Task: estimate the ML-r2SCAN result for a neutral arsenic vacancy in hexagonal BaAs in P6$_{3}$/mmc, no. 194 (As-rich growth conditions).
Answer: change of net moment 0.10 μB

Task: estimate the ML-r2SCAN result for a neutral oxygen vacancy in orthorhombic LaSbO$_{3}$ in Pnma, no. 62 (O-rich growth conditions).
Answer: change of net moment 0.00 μB

Task: estimate the ML-r2SCAN+rVV10 result for a neutral sulfur vacancy in orthorhombic stannic sulfide in Ibam, no. 72 (S-rich growth conditions).
Answer: change of net moment 0.00 μB

Q: What does ML-r2SCAN give for a neutral selenium vacancy in orthorhombic MnAg$_{2}$SiSe$_{4}$ in Pmn2$_{1}$, no. 31 (Se-rich growth conditions)?
A: The change of net moment is 0.00 μB.

Q: What does ML-r2SCAN give for a neutral carbon vacancy in rhombohedral barium carbodiimide in R$\bar{3}$m, no. 166 (C-rich growth conditions)?
A: The change of net moment is 1.35 μB.

Q: What does ML-r2SCAN+U give for a neutral oxygen vacancy in tetragonal vanadium(IV) oxide in P4$_{2}$/mnm, no. 136 (O-rich growth conditions)?
A: The change of net moment is 2.21 μB.

Task: estimate the ML-r2SCAN result for a neutral oxygen vacancy in monoclinic NiTlPO$_{4}$ in C2/c, no. 15 (O-rich growth conditions).
Answer: change of net moment -0.01 μB

Task: estimate the ML-r2SCAN result for a neutral rhodium vacancy in tetragonal InRh$_{5}$Mg$_{2}$B$_{2}$ in P4/mbm, no. 127 (Rh-rich growth conditions).
Answer: change of net moment 0.00 μB

Q: What does ML-r2SCAN+U give for a neutral arsenic vacancy in orthorhombic manganese(III) arsenate in Pnma, no. 62 (As-rich growth conditions)?
A: The change of net moment is 0.89 μB.

Q: What does ML-r2SCAN give for a neutral Cu vacancy in Sr2NiCuP2 in P-6m2 (Cu-rich)?
A: The change of net moment is 0.00 μB.

Task: estimate the ML-r2SCAN result for a neutral oxygen vacancy in rhombohedral WAl$_{6}$O$_{12}$ in R$\bar{3}$, no. 148 (O-rich growth conditions).
Answer: change of net moment 0.44 μB

Q: What does ML-r2SCAN give for a neutral sulfur vacancy in monoclinic MgBi$_{2}$S$_{4}$ in C2/m, no. 12 (S-rich growth conditions)?
A: The change of net moment is -0.01 μB.